{"formula": "NiTc/a-Al2O3", "xc": "ML-DFT-r2SCAN", "remark": "a learned potential made the glass", "unrelaxed work of separation [J/m²]": 1.72}
{"formula": "K2MnCl6", "sg": "Fm-3m, no. 225", "xc": "ML-DFT-HSE06", "electronic permittivity": 3.41}
{"formula": "YRhN", "sg": "P4_2/mmc, no. 131", "xc": "ML-DFT-r2SCAN", "bulk modulus [GPa]": 163}
{"formula": "CsNaAl2Cl8", "sg": "C222", "xc": "ML-r2SCAN+rVV10", "hole mass [m_e]": 8.0}